These calculated values have been blurred a little, so none is exact

approximate HSE06 run on zinc-blende InP (space group F-43m), V_In defect next to a single Be atom replacing In (remark: Be_In–v_In can rearrange into a lower defect; v_In can rearrange into a lower defect) finished: binding energy when E_F lies at the conduction band's bottom = -1.3 eV
approximate HSE06 run on Hf0.5Zr0.5O2 in hafnia's polar orthorhombic form, with Hf and Zr in alternate (001) planes, Si on Hf's site next to Ta on Hf's site finished: binding energy of the neutral pair = 0.21 eV
approximate HSE06 run on polar orthorhombic HfO2, single H interstitial immediately neighbouring Zr on the Hf sublattice finished: binding energy (positive if they attract) (Zr_Hf(0) + H_i(+1) → Zr_Hf–H_i(+1)) = 0.14 eV
approximate HSE06 run on 4H-SiC (space group P63mc), substitutional P on the C site and the O_i defect side by side finished: binding energy evaluated at the conduction band's bottom = 0.6 eV
approximate HSE06 run on wurtzite AlN, Si_Al-V_N complex (remark: Si_Al–v_N(-4) may not be converged) finished: transition level below conduction band (-3/-4) = 0.28 eV
approximate HSE06 run on monoclinic ZrO2, single Ge atom replacing Zr directly beside a single O vacancy finished: binding energy of the pair in charge state 0 = 1.99 eV
approximate HSE06 run on zinc-blende GaAs (space group F-43m), zinc atom occupying a gallium site next to a lithium interstitial finished: binding energy (positive if they attract) (Zn_Ga(-1) + Li_i(+1) → Zn_Ga–Li_i(0)) = 0.27 eV
approximate HSE06 run on bixbyite In2O3, substitutional F on the O site and a single Mo atom replacing In side by side finished: binding energy of the +3 complex = -1.11 eV
approximate HSE06 run on α-Al2O3, nearest-neighbor pair of interstitial hydrogen and fluorine replacing an oxygen atom finished: binding energy (Fermi level at mid-gap) = -0.11 eV
approximate HSE06 run on beta-Si3N4, Hf at a site normally held by Si immediately neighbouring Si at a site normally held by N (remark: Hf_Si–Si_N(+3) may not be converged) finished: transition level above valence band (+3/+1) = 1.92 eV
approximate HSE06 run on bixbyite Sc2O3, vacancy-mediated F_O (V_O partner) with charge +3 (remark: The guest and the vacancy have formal charges of one sign, so they may repel, and be kept together only by the definition) finished: migration enthalpy (in all three dimensions) = 1.05 eV
approximate HSE06 run on quartz-type GeO2, nearest-neighbour pair of a vacancy on the O sublattice and a vacancy left by a missing O atom (remark: v_O–v_O(+4) may not be converged) finished: binding energy at E_F = the host's own trapped hole's level = 0.02 eV
approximate HSE06 run on alpha-GaN, N_i defect in the first coordination shell of a single Mn atom replacing Ga finished: equilibrium binding energy at the conduction band's bottom = 0.61 eV
approximate HSE06 run on α-quartz SiO2, boron at a silicon site finished: +1/0 ionization level above the VBM = 0.15 eV
approximate HSE06 run on wurtzite ZnO, Mg on Zn's site next to a vacancy of O finished: energy of the +2/0 transition above the valence band top = 2.03 eV
approximate HSE06 run on tetragonal SrTiO3, V_Sr defect as a nearest neighbour of substitutional Mg on the Ti site (remark: sensitive to the host's soft mode; the perfect host can distort, which the reference lacks; the host may rearrange around Mg_Ti–v_Sr(0); Mg_Ti–v_Sr(-4) may not be converged) finished: E(0/-4) − E_VBM = 1.33 eV